Surrogate-model predictions

formula	method	remark	ideal work of separation [J/m^2]
tetragonal Hf₂Si(211) grown on orthorhombic V₂MoO₈(010)	surrogate r²SCAN+rVV10	this method failed a lab check: work of separation	3.9